Cs₂EuMgSb₂ (P4̄m2, No. 115) by ML-GW (G0W0 from r2SCAN) => estimated band gap 1.1 eV
Sc₈As₄S₃ (C2/m, No. 12) by ML-r2SCAN => plasma frequency 2.9 eV
Cs2AgGdBr6 (Fm-3m) by ML-r2SCAN+rVV10 => hole mass 0.9 m_e
amorphous Ag45Te55 by ML-r2SCAN with HSE06's shift (remark: a learned potential made the glass; this method failed a lab check) => estimated Tauc gap 0.7 eV
Sc3C2 (P-3m1), (0001) surface by ML-vdW-DF3-opt2 => work function 3.8 eV
YOF (R3̄m, No. 166) by ML-r2SCAN, quasi-harmonic to first order => mean linear thermal expansion at 300 K by r2SCAN 11 10⁻⁶/K
Sr₂Ca₅AlZn₆Au₅ (Cmmm, No. 65) by ML-HSE06 => estimated band gap 0.0 eV
(111)-oriented CaCrCl₅ surface (C2/c, No. 15), from the bulk band edges by ML-r2SCAN+U => ionization energy 7.5 eV
Sb2GeSe4 (R-3m), Se vacancy, in the growth that favours it most by ML-r2SCAN+rVV10 with HSE06 band edges (remark: further charges may be stable) => formation energy with Fermi level in mid gap 1.0 eV
NaLuSiO4 (Pnma) by ML-HSE06 => estimated band gap 6.1 eV
(0001)-oriented Hf₃Sc₆Te₁₀Se₅ surface (P6₃, No. 173), from the bulk band edges by ML-r2SCAN => ionization energy 5.5 eV
Al₂Te₂Se (Cc, No. 9) by ML-HSE06 => electronic permittivity 6.3
Ag2MgSiS4 (Pc), (010) surface by ML-r2SCAN+rVV10 => ionization energy 6.1 eV
a-GeSiSbTeSe (atomic ratio Ge:Si:Sb:Te:Se = 28:9:6:8:49) by ML-r2SCAN+D3 (remark: a learned potential made the glass) => formation energy -0.2 eV/atom
Ag₂CdP₈ (P2₁/c, No. 14), temperature: 300 by ML-r2SCAN+rVV10 => mean lattice thermal conductivity with one isotope of each element at 300 K by the Boltzmann equation in r2SCAN 0.8 W/(m K)
(112̄0)-oriented CdSe surface (P6₃mc, No. 186) by ML-r2SCAN+rVV10 => ionization energy 6.0 eV